Estimates, from a fitted model

ML-estimated average atomic volume [Å^3]:
MnSeO4F: 13.2
Tb3Eu2In7: 27
C2/m RbNa3WO5: 15.5
Ba0.54Sr0.46MoO4: 15.5
Li2Eu1.82K0.18Nb3O10: 12.4
AgGdTe2: 29
KTe3O8: 14.0
AlSeI7: 43